Estimates, from a fitted model

Columns: ML-estimated enthalpy of formation [eV/atom]; ML-estimated volume per atom [Å³ per atom]
Y0.05U0.95Sn6.2 intermetallic | -0.22 25.8
PUO4 | -3.1 13.13
neptunium oxide (NpO) | -2.8 14.94
UPSnRh2Pt | -0.8 17.28
cesium uranium oxide (CsUO3) | -3.2 17.26
lithium uranium oxide (Li2U2O7) | -3.1 12.61
PoSe2 | -0.07 29.0
UV2 intermetallic | -0.01 17.01
ThRh13 intermetallic | -0.14 14.93
HfPu2 intermetallic | -0.15 22.6
CoPoCl5 | -0.8 27.0
ThTi2Co10 intermetallic | -0.23 13.05
rubidium sodium plutonium chloride (Rb2NaPuCl6) | -2.3 31.0
strontium neodymium protactinium oxide (Sr2NdPaO6) | -3.6 15.95
scandium uranium oxide (Sc2UO6) (C2/m, monoclinic) | -3.7 12.56
PaPt4 intermetallic | -0.9 17.17